# ML estimates for known or invented materials (not calculations)

When CoMg2O8PV (space group I-4) is calculated with ML-r²SCAN+U, the bulk modulus B0 is 115 GPa.